Predictions of a model fitted to DFT for real and hypothetical materials:

ML-r2SCAN+rVV10 predicts that the rutile-type GeO₂ (100)–Tl (0001) interface (remark: this method failed a lab check) has a W_sep of 0.54 J/m². ML-r2SCAN with HSE06 band edges predicts that 3C-SiC (001) contacted by RuSb (remark: this method failed a lab check) has an E_c − E_F at the interface of 0.59 eV. ML-r2SCAN predicts that Zr₃CrO [Cmcm, #63] has an electron-phonon resistivity at 300 K of 107 μΩ·cm. ML-r2SCAN predicts that Ta₀.₇₆Ti₀.₁₄Ba₀.₁O₂.₂₈ glass (remark: a learned potential made the glass) has an ε_s of 19.7. ML-PBEsol with spin–orbit coupling gives Cu₃Al₇ [Im-3m, #229] an electron-phonon resistivity at 300 K of 10.6 μΩ·cm. ML-r2SCAN gives the (001) face of HoNiZr₂ [Cmcm, #63] a WF of 3.51 eV. ML-r2SCAN gives the neutral V_S defect in Mg₂BeS₃ [P4₂/mmc, #131] (S-rich conditions) an E_f of 4.37 eV. ML-r2SCAN gives Ca6IrIn2 [P-62m] a predicted energy gap of 0.00 eV.